Estimated by a model fitted to DFT

ML-HSE run on α-Al2O3 [R-3c, No. 167], vanadium interstitial defect paired with an indium dopant on an aluminum site finished: complex binding energy for (In(Al)–vanadium(i))′′ formed from In(Al)′ + vanadium(i)′ (energy cost of separating the pair) = 1.36 eV
ML-HSE run on monoclinic HfO2 [P2_1/c, No. 14], copper interstitial defect paired with an oxygen vacancy (remark: shallow levels aren't counted) finished: trap level Et − Ev (4+/3+) = 1.53 eV